crystal & space group & system & method & remark & result \\
\hline
ZrSi2(010) (Cmcm) deposited on ZnGa2O4(100) (Fd-3m) & - & - & ML-r2SCAN+rVV10 & this method failed a lab check & work of separation 3.05 J/m² \\
La3Ta2N5S2 & I4/mmm & (100) surface & ML-r2SCAN & - & ionization potential 4.43 eV \\
amorphous Zr82Bi18 oxide & - & - & ML-r2SCAN+rVV10 & a learned potential made the glass & formation energy -3.30 eV/atom \\
Ba0.5Ca0.5GeO3/BaZr0.75Sn0.25O3 on SrTiO3(001) & - & - & an ML model of a dielectric-dependent hybrid+SOC & this method failed a lab check & hole barrier from the first layer into the second 0.38 eV \\